Estimates, from a fitted model

compound | ML-estimated Debye temperature Θ_D [K]
Sm₂.₆₆Rh₅B₁.₉₅P₀.₀₅ 321
SiIrRh 323
BeO2C2 547
S0.95W0.05O2 212
Co₀.₀₃Fe₁.₉₇Ge 365
Co₂B₇ 886
Rb2Ir8O13 321
CuCr₂Se₃.₈₇Te₀.₁₃ 238
AgCdSb 166
GaPH₁₂N₃ 304
P21/m Mg1.41Zn0.59 362
Eu₂Os₂O₇ 396
Al₀.₅₁In₀.₄₉FeO₃ 564
SrNiGe3 321
I4̄3m Mn₇In₃ 297
Sb2Br2N2O5 180
BaPd₂P₂ 263
Sr₆TiCu₃Mo₃O₂₀ 391
I4/mmm SrCaYO4 456
Ho₀.₉₄Au₀.₀₆ 181
Cr₀.₄Fe₁.₆As 335
LuZr₆Pd₆ 230
HoSb₂O 213
CaOs2 264
LaBe₂Bi₂Se₂O₄ 273
Nb₃Sb₇ 325
Na₂W₂Se₇ 144
Fe₂CoSn 354
Te0.9Se0.1 152
As₂BaOsTi 252
MgPtCd 230
ZrFeN 511